Cd0.57Ag3.43 has an ML-estimated room-temperature thermal conductivity of 236 W/(m K). Na4BaP2 has an ML-estimated highest zone-center phonon frequency of 246 cm⁻¹. Ge1 Na3 O4 Tl1 has an ML-estimated bulk modulus B of 55 GPa. Dy1 In1 Mo3 O9 has an ML-estimated static dielectric constant of 19.4. Sr2CuTe0.2Mo0.8O6 has an ML-estimated Debye characteristic temperature of 490 K. Al1 Se1 has an ML-estimated room-temperature thermal conductivity of 20.7 W/(m K). CsNd0.25Dy0.75S2 has an ML-estimated band gap of 3.78 eV. F1 O2 Sr1 Y1 has an ML-estimated room-temperature thermal conductivity of 2.99 W/(m K). Ag1 O2 Y1 has an ML-estimated highest zone-center phonon frequency of 601 cm⁻¹. Al3 Fe1 Ni2 (No. 191) has an ML-estimated Debye characteristic temperature of 580 K. K4 Sn1 Te3 has an ML-estimated bulk modulus B of 12 GPa. Ba0.1Mg0.9Se has an ML-estimated photoelectric threshold of 6.53 electron-volts.